Estimated by a model fitted to DFT

TiGe₂(111) [Fddd] deposited on Sc₂C(0001) [P3̄m1] by surrogate r²SCAN+rVV10 -> work of separation 2.9 J/m²
Li₂S(110) [Fm3̄m] deposited on BaSiF₆(112̄0) [R3̄m] by surrogate r²SCAN+rVV10 -> work of separation 0.4 J/m²
Fm-3m BaTe(100) on I-42m Zr3GeO8(001) by surrogate r²SCAN+rVV10 -> work of separation 0.8 J/m²
Ti(101̄1) [P6₃/mmc] deposited on NaMgF₃(001) [Pnma] by surrogate r²SCAN+rVV10 (remark: this method failed a lab check: work of separation) -> work of separation 1.1 J/m²
KYS₂(0001) [R3̄m] deposited on YPO₄(100) [I4₁/amd] by surrogate r²SCAN+rVV10 -> work of separation 0.3 J/m²
Bi₄Si₃O₁₂(100) [I4̄3d] deposited on LiCl(100) [Fm3̄m] by surrogate r²SCAN+rVV10 -> work of separation 0.5 J/m²
CoSi(111) [P2₁3] deposited on TiB₂(0001) [P6/mmm] by surrogate r²SCAN+rVV10 -> work of separation 5.6 J/m²
Tl₂PtCl₆(111) [Fm3̄m] deposited on ScVO₄(100) [I4₁/amd] by surrogate r²SCAN+rVV10 -> work of separation 0.4 J/m²
PdTe₂(0001) [P3̄m1] deposited on ZrTe₂(0001) [P3̄m1] by surrogate r²SCAN+rVV10 -> work of separation 0.4 J/m²
ZnAl₂S₄(111) [Fd3̄m] deposited on CaAgP(101̄0) [P6̄2m] by surrogate r²SCAN+rVV10 -> work of separation 1.6 J/m²
interface between Rh(111) and Hf-terminated HfB₂(0001) by surrogate r²SCAN+rVV10 (remark: this method has passed no lab check, and failed one on pairs that react) -> work of separation 6.1 J/m²
Nb₃Pt(100) [Pm3̄n] deposited on La₂O₃(011̄1) [P3̄m1] by surrogate r²SCAN+rVV10 (remark: this method failed a lab check: work of separation) -> work of separation 1.7 J/m²
P-6m2 MoC(10-10) on Fm-3m AcH2(111) by surrogate r²SCAN+rVV10 -> work of separation 2.8 J/m²
TiSi(210) [Pnma] deposited on Na₃OCl(100) [Pm3̄m] by surrogate r²SCAN+rVV10 (remark: this method failed a lab check: work of separation) -> work of separation 1.3 J/m²
I4/mmm La2BiO2(101) on Fm-3m ErAs(100) by surrogate r²SCAN+rVV10 -> work of separation 0.9 J/m²
YIr₂(111) [Fd3̄m] deposited on HfSiO₄(101) [I4₁/amd] by surrogate r²SCAN+rVV10 (remark: this method failed a lab check: work of separation) -> work of separation 2.1 J/m²
W₂B(211) [I4/mcm] deposited on TiGa₃(101) [I4/mmm] by surrogate r²SCAN+rVV10 -> work of separation 4.1 J/m²
NaScO₂(101̄4) [R3̄m] deposited on AlO₂H(100) [Pnma] by surrogate r²SCAN+rVV10 -> work of separation 0.6 J/m²
RbLuO₂(0001) [R3̄m] deposited on InF₃(011̄2) [R3̄c] by surrogate r²SCAN+rVV10 -> work of separation 0.6 J/m²
BaPbO₃(001) [Imma] deposited on HfO₂(100) [P4₂/nmc] by surrogate r²SCAN+rVV10 -> work of separation 2.2 J/m²
interface between Al₃Sc(111) and C-terminated Ti₃AlC(001) by surrogate r²SCAN+rVV10 (remark: this method has passed no lab check, and failed one on pairs that react) -> work of separation 2.7 J/m²
LaGa₂(101̄1) [P6/mmm] deposited on WB(001) [I4₁/amd] by surrogate r²SCAN+rVV10 -> work of separation 2.6 J/m²
P-3m1 Ag2F(10-10) on Cmcm YGe3(001) by surrogate r²SCAN+rVV10 -> work of separation 1.8 J/m²
V₃Si(111) [Pm3̄n] deposited on ScRh₃(111) [Pm3̄m] by surrogate r²SCAN+rVV10 -> work of separation 4.5 J/m²
Ba₂TiO₄(101̄) [P2₁/c] deposited on Ta₃N₅(001) [Cmcm] by surrogate r²SCAN+rVV10 -> work of separation 1.7 J/m²
R3c BiFeO3(11-20) on F-43m CdTe(110) by surrogate r²SCAN+rVV10 -> work of separation 0.6 J/m²
TaMoN(001) [P4/nmm] deposited on V₃S(100) [I4̄2m] by surrogate r²SCAN+rVV10 -> work of separation 2.4 J/m²
OsSi(100) [P2₁3] deposited on Ag₂BaGeS₄(001) [I4̄2m] by surrogate r²SCAN+rVV10 -> work of separation 1.7 J/m²
P42/mnm MgF2(100) on P42/ncm AuBr(001) by surrogate r²SCAN+rVV10 -> work of separation 0.1 J/m²
MoO₂(101̄) [P2₁/c] deposited on NiTe₂(0001) [P3̄m1] by surrogate r²SCAN+rVV10 -> work of separation 0.3 J/m²
LiH(100) [Fm3̄m] deposited on ZnSe₂(100) [Pa3̄] by surrogate r²SCAN+rVV10 -> work of separation 0.4 J/m²
PrHg(110) [Pm3̄m] deposited on MoN(101̄0) [P6₃mc] by surrogate r²SCAN+rVV10 -> work of separation 2.8 J/m²